Surrogate-model predictions

crystal, space group, system, method, remark, result
baddeleyite (zirconium dioxide), -, In–Fe defect pair (In_Zr–Fe_i), estimated HSE06, shallow levels aren't counted, (+2/+1) charge transition level above the VBM 1.92 eV
α-quartz silicon dioxide, "P3_221, trigonal", C–Li defect pair (C_O–Li_i), ML-HSE06, shallow levels aren't counted, (+3/+2) charge transition level above the VBM 1.06 eV
β-gallium(III) oxide, "C2/m, monoclinic", Fe–Be defect pair (Fe_Ga–Be_i), estimated HSE06, shallow levels aren't counted, (+2/+1) charge transition level above the VBM 2.47 eV
hexagonal La2O3, P-3m1, Be on La's site next to interstitial K, surrogate HSE06, shallow levels aren't counted, (+1/0) charge transition level above the VBM 1.03 eV
anatase titania, "I4_1/amd, tetragonal", Re–Fe defect pair (Re_Ti–Fe_i), ML-estimated HSE06, shallow levels aren't counted, (+1/0) charge transition level above the VBM 3.59 eV
o-hafnia, "Pca2_1, orthorhombic", N–N defect pair (N_O–N_i), ML-HSE06, shallow levels aren't counted, (+1/0) charge transition level above the VBM 2.47 eV
4H-silicon carbide, -, Co–P defect pair (Co_C–P_C), ML-HSE06, shallow levels aren't counted, (+3/+2) charge transition level above the VBM 0.19 eV
InGaZnO4, P2/m, "Sr on Ga's site next to W on In's site, an ordered alloy", surrogate HSE06, shallow levels aren't counted, (+1/0) charge transition level above the VBM 2.94 eV
wurtzite GaN, P63mc, C on N's site next to Na on Ga's site, estimated HSE06, shallow levels aren't counted, (-1/-2) charge transition level above the VBM 1.43 eV
HZO, "Pc, monoclinic", "C–W defect pair (C_Zr–W_Hf), an ordered alloy", ML-HSE06, shallow levels aren't counted, (+3/+2) charge transition level above the VBM 0.6 eV
cubic boron nitride, -, Sn–Fe defect pair (Sn_B–Fe_i), surrogate HSE06, shallow levels aren't counted, acceptor ionization energy (0/-1) 5.16 eV
molybdenite (molybdenum disulphide), "P6_3/mmc, hexagonal", Ni–O defect pair (Ni_Mo–O_S), surrogate HSE06, shallow levels aren't counted, acceptor ionization energy (0/-1) 0.46 eV
2H-aluminum nitride, -, Ti–Fe defect pair (Ti_Al–Fe_i), ML-HSE06, shallow levels aren't counted, (+3/+2) charge transition level above the VBM 0.5 eV
θ-Al2O3, C2/m, Ga on Al's site next to Mo on Al's site, ML-predicted HSE06, shallow levels aren't counted, (-1/-2) charge transition level above the VBM 6.51 eV
diamond cubic Si, Fd-3m, "S on Si's site next to interstitial vanadium (V, which isn't a vacancy)", surrogate HSE06, shallow levels aren't counted, (+1/0) charge transition level above the VBM 0.92 eV
bixbyite In2O3, Ia-3, Ca on In's site next to Si on In's site, ML-predicted HSE06, shallow levels aren't counted, (+1/0) charge transition level above the VBM 0.7 eV
wurtzite zinc(II) oxide, -, Ga–Sn defect pair (Ga_Zn–Sn_Zn), ML-estimated HSE06, shallow levels aren't counted, (+3/+2) charge transition level above the VBM 1.96 eV
α-quartz germania, -, Al–S defect pair (Al_Ge–S_O), ML-HSE06, shallow levels aren't counted, acceptor ionization energy (0/-1) 2.87 eV
β-silicon nitride, -, nitrogen–silicon divacancy (V_N–V_Si), ML-estimated HSE06, shallow levels aren't counted, (-2/-3) charge transition level above the VBM 2.74 eV